# A fitted model's guesses for materials that may not exist

When La13O24Y3 (C2) is calculated with ML-r2SCAN and HSE06, the abs(dh) is 0.2 pC/N.
We ran ML-r2SCAN+U and HSE06 on BaCa3Mn2O8 (R3m) and found that its abs(dh) is 1.9 pC/N.
When Pb3BeCrS7 (P63) is calculated with ML-r2SCAN and HSE06, the abs(dh) is 17.3 pC/N.
We ran ML-r2SCAN+rVV10 and r2SCAN on S24H20BCs (I-42m) and found that its abs(dh) is 0.2 pC/N.
When AgBTe2 (R3c) is calculated with ML-r2SCAN, the abs(dh) is 4.8 pC/N.
When Ga3Ge2O14Sr3Ta (P321) is calculated with ML-r2SCAN, the abs(dh) is 0.0 pC/N.
When CaCd3O4 (Pmn21) is calculated with ML-r2SCAN, the abs(dh) is 4.8 pC/N.
When AlHgInSeTe3 (P1) is calculated with ML-r2SCAN+rVV10 and r2SCAN, the abs(dh) is 1.5 pC/N.
We ran ML-r2SCAN+rVV10 and r2SCAN on Mg2ZnSbP (Cmc21) and found that its abs(dh) is 2.6 pC/N.
When RhAsO (P213) is calculated with ML-r2SCAN, the abs(dh) is 0.0 pC/N.
We ran ML-r2SCAN on Mn2O9Pb3Si (Pmm2) and found that its abs(dh) is 16.6 pC/N.
When CdBeSe2 (Pmn21) is calculated with ML-r2SCAN+rVV10 and r2SCAN, the abs(dh) is 0.5 pC/N.
We ran ML-r2SCAN+rVV10 and r2SCAN on CaHgTe2 (Cm) and found that its abs(dh) is 4.9 pC/N.
When As4Ga2MgSn (I-42m) is calculated with ML-r2SCAN+rVV10 and r2SCAN, the abs(dh) is 0.0 pC/N.
We ran ML-r2SCAN on Ba3GeO9WZn (P63mc) and found that its abs(dh) is 1.1 pC/N.
We ran ML-r2SCAN+U and HSE06 on GeO8TiZn4 (F-43m) and found that its abs(dh) is 0.2 pC/N.
When Ca3Ga3AsSi2O14 (P321) is calculated with ML-r2SCAN, the abs(dh) is 0.0 pC/N.
We ran ML-r2SCAN+rVV10 and r2SCAN on Sr2MgSbAs (Cmc21) and found that its abs(dh) is 1.6 pC/N.
We ran ML-r2SCAN+U and HSE06 on PdCuZnF6 (C2) and found that its abs(dh) is 1.1 pC/N.
When Au2BaBrS3Sn (Ama2) is calculated with ML-r2SCAN+rVV10 and r2SCAN, the abs(dh) is 2.5 pC/N.
When C3O8Sn (P2) is calculated with ML-r2SCAN, the abs(dh) is 1.1 pC/N.
When MnSiOLi (Pca21) is calculated with ML-r2SCAN+U and HSE06, the abs(dh) is 4.3 pC/N.
We ran ML-r2SCAN+rVV10 and r2SCAN on BiClS (P63mc) and found that its abs(dh) is 8.6 pC/N.
When Ga2S2Se2Zn (C2) is calculated with ML-r2SCAN, the abs(dh) is 0.2 pC/N.